Values estimated by a neural network for materials that may not exist (not first-principles results):

We ran ML-DFT-r2SCAN on TiGa2Sn [P63/mmc] and found that its bulk modulus B is 90 GPa. When Ca5Sb3 on InAlP2(001) is calculated with ML-r²SCAN with HSE06 band edges (remark: this method failed a lab check), the E<sub>c</sub> − E<sub>F</sub> at the interface is 0.86 eV. We ran an ML model of the study of adsorption in HSE06 (starting from r²SCAN's structures) on the (11-22) surface of Ta4MoSe10 [P-31m] and found that its oxygen adsorption energy calculated with the HSE06 hybrid functional is 0.06 eV. We ran ML-DFT-r2SCAN on Y<sub>3</sub>Ba<sub>2</sub>Si<sub>3</sub>O<sub>8</sub>F<sub>9</sub> [P3m1] and found that its m<sub>h</sub> is 9.4 m_e. When C<sub>18</sub>H<sub>10</sub>ClN<sub>3</sub>O<sub>3</sub> [P-1] is calculated with ML-r²SCAN+rVV10, the m<sub>h</sub> is 7.7 m_e. We ran ML-HSE06 + SOC on In0.625Al0.375As/InAs on In0.75Al0.25Sb(001) (remark: this method failed a lab check) and found that its valence band discontinuity ΔE<sub>v</sub> (positive if higher in In<sub>0.625</sub>Al<sub>0.375</sub>As) is -0.04 eV. We ran ML-HSE06 + SOC on the Al<sub>0.5</sub>Ga<sub>0.5</sub>As<sub>0.75</sub>Sb<sub>0.25</sub>/In<sub>0.4375</sub>Al<sub>0.3125</sub>Ga<sub>0.25</sub>As interface on a (001) GaAs substrate (remark: this method failed a lab check) and found that its conduction band discontinuity ΔE<sub>c</sub> (positive if higher in In<sub>0.4375</sub>Al<sub>0.3125</sub>Ga<sub>0.25</sub>As) is -0.39 eV. When SrHfAs<sub>2</sub>O<sub>8</sub> [C2/m] is calculated with ML-DFT-r2SCAN, the m<sub>h</sub> is 3.4 m_e. When CrVB<sub>4</sub> [P6/mmm] is calculated with ML-DFT-r2SCAN, the predicted VBM–CBM gap is 0.00 eV. We ran ML-DFT-HSE06 on a substitutional F impurity at the O site (FO) in magnesium molybdate (MgMoO<sub>4</sub>) [C2/m] (remark: further charges may be stable) and found that its (+/0) CTL above the VBM is 3.49 eV. We ran ML-r²SCAN+rVV10 with HSE06 band edges on 1L-PbI<sub>2</sub> in contact with Ti(10-10) (remark: this method failed a lab check) and found that its E<sub>c</sub> − E<sub>F</sub> at the interface is 0.95 eV. When a (170) slab of titanium trisulphide (TiS<sub>3</sub>) [Cmcm] (from the bulk band edges) is calculated with ML-DFT-HSE06, the VBM depth below vacuum is 5.72 eV. We ran ML-r²SCAN+rVV10 on the (001) surface of Sc4InBr13 [I212121] (from the bulk band edges) and found that its VBM depth below vacuum is 6.69 eV. When a neutral vacancy on the Zn sublattice (VZn) in ordered Mg<sub>0.2</sub>Zn<sub>0.8</sub>Ni [P4/mmm] (Zn-rich limit) is calculated with ML-DFT-r2SCAN, the formation energy is 1.71 eV. We ran ML-DFT-r2SCAN on Pt<sub>3</sub>Ga on a GaAs(110) substrate and found that its interfacial energy σ is 0.40 J/m^2. When a cubic Nb<sub>3</sub>Sn(110)/antifluorite Na<sub>2</sub>O(111) stack is calculated with ML-r²SCAN+rVV10 with HSE06 band edges (remark: this method failed a lab check), the E<sub>c</sub> − E<sub>F</sub> at the interface is 0.44 eV. When Ti<sub>2</sub>ZnMgO<sub>6</sub> [P4<sub>2</sub>mc] is calculated with ML-r²SCANh, the static relative permittivity is 47.5. When Nd vacancy in Nd4Zr3O12 [P1] is calculated with ML-DFT-HSE06 (remark: further charges may be stable; 4f levels left out), the acceptor ionization energy (0/−) is 1.57 eV. We ran ML-r²SCAN+rVV10 with HSE06 band edges on Pnma Ir3Si4(100) on P63/mmc CaIn2P2(0001) (remark: this method failed a lab check) and found that its E<sub>c</sub> − E<sub>F</sub> at the interface is 1.11 eV. We ran ML-DFT-r2SCAN on amorphous SiO2/HfO2 with an oxide layer of 75% Bi and 25% Dy (remark: a learned potential made the glass; this method failed a lab check; the HfO2 is largely crystalline) and found that its V<sub>t</sub> shift is -0.648 V. We ran ML-DFT-HSE06 on a-Ge<sub>46</sub>Ta<sub>4</sub>Te<sub>50</sub> (remark: a learned potential made the glass) and found that its predicted E<sub>g</sub> (without band tails) is 1.26 eV. We ran ML-HSE06 + SOC on the In<sub>0.3125</sub>Ga<sub>0.6875</sub>As<sub>0.375</sub>Sb<sub>0.625</sub>/In<sub>0.75</sub>Ga<sub>0.25</sub>As<sub>0.75</sub>Sb<sub>0.25</sub> interface on a (001) AlSb substrate (remark: this method failed a lab check) and found that its conduction band discontinuity ΔE<sub>c</sub> (positive if higher in In<sub>0.75</sub>Ga<sub>0.25</sub>As<sub>0.75</sub>Sb<sub>0.25</sub>) is -0.32 eV. When KSnSiO3(OH) [P21] is calculated with ML-r²SCAN+rVV10, the predicted VBM–CBM gap is 3.74 eV. When Bi<sub>2</sub>InO<sub>6</sub> [P-42<sub>1</sub>m] is calculated with ML-DFT-r2SCAN, the enthalpy of formation is -1.19 eV atom⁻¹. When HgInGaS4 [I-4] is calculated with ML-r²SCAN+rVV10, the shear modulus G is 18.5 GPa. We ran ML-DFT-r2SCAN on a-Zn<sub>0.91</sub>Si<sub>0.09</sub>O<sub>1.09</sub> (remark: a learned potential made the glass) and found that its ε<sub>s</sub> is 11.3. When Pnma Co2Si(001) on C2/c ZnSiO3(010) is calculated with ML-r²SCAN+rVV10 with HSE06 band edges (remark: this method failed a lab check), the E<sub>c</sub> − E<sub>F</sub> at the interface is 1.80 eV. When Cu<sub>2</sub>As on an AlN(0001) substrate is calculated with ML-DFT-r2SCAN, the interfacial energy σ is 1.72 J/m^2. We ran ML-r²SCAN+rVV10 with HSE06 band edges on a monoclinic NbTe<sub>2</sub>(10-1)/hexagonal K<sub>3</sub>P(10-10) stack (remark: this method failed a lab check) and found that its E<sub>c</sub> − E<sub>F</sub> at the interface is 0.51 eV. When Fe<sub>2</sub>TlKSe<sub>4</sub> [Pc] is calculated with ML-DFT-HSE06, the predicted VBM–CBM gap is 1.93 eV. We ran ML-DFT-r2SCAN on Heusler InAu<sub>2</sub>Dy and found that its plasma frequency is 6.47 eV. When BaPbC7O [Pbam] is calculated with ML-DFT-r2SCAN, the enthalpy of formation is -0.50 eV atom⁻¹.